Throughout this document, values are a machine-learned model's estimates of what the named functional would produce, not calculations or measurements. Some random noise has been added.

Question: For interstitial Zr next to Ru occupying one Si site in Si (remark: all defects neutral), what is the pair binding energy in estimated HSE06? Answer: 1.7 eV.
For a system consisting of SiGe containing an interstitial B atom and N occupying one Si site as nearest neighbours, the estimated HSE06 association energy (energy released on pairing, with all species neutral) is 3.40 eV.
The estimated HSE06 number for the pair binding energy of a single O atom replacing Si as a nearest neighbour of substitutional Mn in Si (Fd-3m) (remark: all defects neutral) is about 1.8 eV.
Note that the estimated HSE06 overall binding energy for a cluster of three In and one C substituted next to a vacancy in germanium (remark: all defects neutral) is 2.9 eV.
The estimated HSE06 value of the capture energy (drop in energy on adding one neutral interstitial to the neutral cluster) for silicon containing an extra F atom between lattice sites attached to the dopant-decorated vacancy SeV is about 3.1 eV.
In estimated HSE06, the defect-pair binding energy (all species neutral, positive for attraction) associated with vanadium substituting for Ge adjacent to Li on the Si sublattice in SiGe, ordered as zinc blende (the real alloy is random) is 2.45 eV.
What does estimated HSE06 give for the neutral-pair binding energy of one Zn atom in place of a host Ge atom as a nearest neighbour of substitutional Sr on the Si site in SiGe, ordered as zinc blende (the real alloy is random)? about 2.1 eV.
The estimated HSE06 result for the pair dissociation energy (energy needed to split the neutral pair into isolated neutral defects) of substitutional Hf on the Si site immediately neighbouring Ni on the Ge sublattice in SiGe (F-43m) is 1.4 eV.
Estimated HSE06 puts the defect-pair binding energy (all species neutral, positive for attraction) for Br on the Si sublattice adjacent to Sr at a site normally held by Ge in SiGe, ordered as zinc blende (the real alloy is random) at about 3.58 eV.
Q: What is the estimated HSE06 binding energy (drop in energy from two distant neutral defects to one neutral pair) for Y on the Si sublattice next to one Ga atom in place of a host Si atom in silicon? A: 0.63 eV.
Result for germanium containing a single Na interstitial attached to the dopant-decorated vacancy In3V (remark: all defects neutral), estimated HSE06 level, binding energy of the added interstitial: 1.2 eV.
